Compound & Space group & Method & Bulk modulus [GPa] \\
\hline
tetragonal As4TeZr & I422 & ML-r2SCAN+rVV10 & 63 \\
KInSb4 & Pnma & ML-r2SCAN+rVV10 & 25 \\